Machine-learning estimates for real and hypothetical materials (not simulated directly)

Crystal & Space group & Case & Functional & Remark & Result \\
\hline
Si1−xGex (x = 0.875)–Si1−xGex (x = 0.25) heterointerface on In0.25Ga0.75As(110) & - & - & ML-HSE06 + spin-orbit coupling & this method failed a lab check & electron barrier from the first layer into the second -0.15 eV \\
Ra2Ca(BO3)2 & C2/m & Ca on Ra's site, in the growth that favours it most & ML-r²SCAN with HSE06 band edges & further charges may be stable & formation energy with Fermi level in mid gap 0.66 eV \\
Al(111)/monolayer MoSi2N4 & - & - & ML-r²SCAN+rVV10 & - & unrelaxed work of separation 0.32 J/m² \\
MgIr2Al & P4/mmm, No. 123 & - & ML-r²SCAN & - & plasma frequency 7.01 eV \\
LaRu6P4 & P-6m2 & - & ML-r²SCAN & - & shear modulus 113 GPa \\
Th2SnO5 & P4/nmm & - & ML-r²SCAN & - & mean lattice thermal conductivity with one isotope of each element at 300 K by the Boltzmann equation in r2SCAN 5.0 W/(m K) \\
Y6SnCo5 & Cmmm, No. 65 & - & ML-r²SCAN & - & formation energy -0.22 eV per atom \\
Cu3Sn(100) grown on Mo2B(211) & - & - & ML-r²SCAN+rVV10 & this method failed a lab check & work of separation 3.34 J/m² \\
Fe(110) on an Al-terminated Ta2AlC(0001) (211 MAX type) substrate & - & - & ML-r²SCAN+rVV10 & this method failed a lab check & work of separation 4.11 J/m² \\
monolayer HfS2 on Y(0001) & - & - & ML-r²SCAN+rVV10 with HSE06 band edges & this method failed a lab check & electron barrier 0.32 eV \\
Ag7Si (1 1 1) & Fm-3m, No. 225 & - & an ML model of the study of adsorption in HSE06 (starting from r²SCAN+rVV10's structures) & - & adsorption energy of COOH by HSE06 -0.38 eV \\
Gd2Ni2O5 & P21/m, No. 11 & gadolinium-on-nickel antisite (Gd_{Ni}) & ML-HSE06 & further charges may be stable & transition level above valence band (+1/0) 2.86 eV \\
PdSn contact to InGaAs2(001) & - & - & ML-r²SCAN & - & interface energy 0.84 J/m² \\
GaAs1−xSbx (x = 0.25)–MgS0.5Se0.375Te0.125 heterointerface on GaAs(110) & - & - & ML-HSE06 + spin-orbit coupling & this method failed a lab check & hole barrier from the first layer into the second 1.84 eV \\
Nb3Ga on InAlAs2(001) & - & - & ML-r²SCAN & - & interface energy 0.42 J/m² \\
SbGeS & P3m1, No. 156 & - & ML-r²SCAN+rVV10 & - & formation energy -0.09 eV per atom \\